Output of a DFT surrogate for possibly hypothetical materials

Within ML-DFT-HSE06, MnAl2Ge (P63/mmc) is found to have a predicted band gap of 0.00 eV.

Within ML-DFT-HSE06, tetragonal Ag7Y2O2IBr7Cl (I4mm) is found to have a predicted band gap of 2.03 eV.

Within ML-DFT-HSE06, monoclinic Al2Pt3O9 (C2/m) is found to have a predicted band gap of 3.25 eV.

orthorhombic InAuPtIr (Pmmm) was studied in ML-DFT-HSE06, where its predicted band gap equals 0.00 eV.

Within ML-DFT-HSE06, monoclinic AgBS2 (Cc) is found to have a predicted band gap of 2.55 eV.

Within ML-DFT-HSE06, orthorhombic BaGeN2 (Pbca) is found to have a predicted band gap of 3.68 eV.

cubic Cr6Y4La2S21 (Fd-3m) was studied in ML-DFT-HSE06, where its predicted band gap equals 0.00 eV.

trigonal GaCoNaF6 (P-31c) was studied in ML-DFT-HSE06, where its predicted band gap equals 5.19 eV.